Surrogate-model predictions

formula, theory, remark, result
NiZr on top of HfO2, ML-DFT-r2SCAN, a learned potential made the glass, unrelaxed work of separation 3.29 J/m²
InxAl1−xAs (x = 0.5625)/In0.3125Al0.625Ga0.0625As heterojunction on InP(001), ML-HSE06 + SOC, this method failed a lab check, hole barrier from the first layer into the second 0.03 eV